Estimated by a model fitted to DFT

## MgO in Fm-3m, Ga on Mg's site next to Nb on Mg's site
ML-HSE results
remark: shallow levels aren't counted
(+4/+3) transition level above the valence band: 2.17 eV

## corundum (aluminium oxide), defect pair of a C-on-O substitution and an In-on-Al substitution (CO–InAl)
ML-predicted HSE results
remark: shallow levels aren't counted
(+2/0) transition level above the valence band: 2.92 eV

## 4H-SiC in P63mc, B on Si's site next to Mg on Si's site
surrogate HSE results
remark: shallow levels aren't counted
(−1/−2) double acceptor level above the valence band: 1.2 eV

## diamond cubic silicon in No. 227, defect pair of a Pd substitutional and Mn at an interstitial site (Pd_Si–Mnᵢ)
ML-estimated HSE results
remark: shallow levels aren't counted
(+1/0) donor level above the valence band: 0.69 eV

## wurtzite gallium(III) nitride in No. 186, defect pair of a Hf-on-Ga substitution and a Sn-on-Ga substitution (HfGa–SnGa)
estimated HSE results
remark: shallow levels aren't counted
(+1/0) donor level above the valence band: 3.17 eV

## monoclinic hafnium dioxide in No. 14, defect pair of a Ca-on-Hf substitution and a Mo-on-Hf substitution (CaHf–MoHf)
ML-predicted HSE results
remark: shallow levels aren't counted
(+3/+2) triple donor level above the valence band: 0.14 eV

## wurtzite aluminum nitride in No. 186, defect pair of a B-on-Al substitution and Cr at an interstitial site (B_Al–Crᵢ)
ML-HSE results
remark: shallow levels aren't counted
(+2/+1) double donor level above the valence band: 2.2 eV

## HZO in No. 7, defect pair of a N-on-O substitution and a Zr vacancy (NO–VZr), atomically ordered alloy
ML-estimated HSE results
remark: shallow levels aren't counted
acceptor ionization energy (0/−1): 2.52 eV

## C in Fd-3m, Mg on C's site next to interstitial Cu
estimated HSE results
remark: shallow levels aren't counted
(+1/0) donor level above the valence band: 1.49 eV

## h-boron nitride in #194, iron substitutional on boron complexed with a zinc substitutional on boron
surrogate HSE results
remark: shallow levels aren't counted
(−1/−2) double acceptor level above the valence band: 4.36 eV

## baddeleyite (zirconium oxide), defect pair of a Cu-on-Zr substitution and an Y-on-Zr substitution (CuZr–YZr)
ML-predicted HSE results
remark: shallow levels aren't counted
(−2/−3) triple acceptor level above the valence band: 2.28 eV

## 2H-molybdenum(IV) sulfide, defect pair of an In-on-Mo substitution and a Si-on-S substitution (InMo–SiS)
surrogate HSE results
remark: shallow levels aren't counted
acceptor ionization energy (0/−1): 0.24 eV

## 2H-tungsten disulphide in No. 194, defect pair of a Na-on-W substitution and H at an interstitial site (Na_W–Hᵢ)
ML-predicted HSE results
remark: shallow levels aren't counted
acceptor ionization energy (0/−1): 0.3 eV

## dicopper oxide in No. 224, defect pair of a Si-on-O substitution and an Y-on-Cu substitution (SiO–YCu)
estimated HSE results
remark: shallow levels aren't counted
(+2/+1) double donor level above the valence band: 1.25 eV

## β-gallia, defect pair of a Na-on-Ga substitution and a S-on-O substitution (NaGa–SO)
ML-HSE results
remark: shallow levels aren't counted
(0/−2) transition level above the valence band: 2.49 eV

## rutile titania, defect pair of a Hf-on-Ti substitution and a W-on-Ti substitution (HfTi–WTi)
ML-HSE results
remark: shallow levels aren't counted
(+2/+1) double donor level above the valence band: 2.66 eV

## argutite (germanium oxide), defect pair of a Be-on-Ge substitution and a Ga-on-Ge substitution (BeGe–GaGe)
ML-HSE results
remark: shallow levels aren't counted
(−1/−2) double acceptor level above the valence band: 1.36 eV

## hexagonal La2O3 in P-3m1, Re on La's site next to interstitial Cl
ML-estimated HSE results
remark: shallow levels aren't counted
(−2/−3) triple acceptor level above the valence band: 4.74 eV

## hafnium orthosilicate in No. 141, defect pair of an Al-on-Hf substitution and a Nb-on-Si substitution (AlHf–NbSi)
ML-HSE results
remark: shallow levels aren't counted
(−1/−2) double acceptor level above the valence band: 5.95 eV

## cubic gallium antimonide, defect pair of a Cd-on-Ga substitution and C at an interstitial site (Cd_Ga–Cᵢ)
ML-HSE results
remark: shallow levels aren't counted
(+1/−1) transition level above the valence band: 0.29 eV

## tetragonal SrTiO3 in I4/mcm, K on Ti's site next to interstitial N
ML-predicted HSE results
remark: shallow levels aren't counted
(−2/−3) triple acceptor level above the valence band: 2.13 eV

## zinc-blende gallium(III) arsenide, defect pair of a Be-on-Ga substitution and H at an interstitial site (Be_Ga–Hᵢ)
ML-estimated HSE results
remark: shallow levels aren't counted
(0/−2) transition level above the valence band: 1.34 eV

## cubic Sc2O3 in Ia-3, Na on Sc's site next to S on O's site
ML-estimated HSE results
remark: shallow levels aren't counted
(+2/0) transition level above the valence band: 2.04 eV

## beta-silicon nitride, defect pair of a Nb-on-Si substitution and Na at an interstitial site (Nb_Si–Naᵢ)
ML-HSE results
remark: shallow levels aren't counted
(+1/0) donor level above the valence band: 3.31 eV

## zinc-blende cadmium telluride in No. 216, defect pair of an As-on-Te substitution and a Ge-on-Cd substitution (AsTe–GeCd)
estimated HSE results
remark: shallow levels aren't counted
(+1/−1) transition level above the valence band: 1.18 eV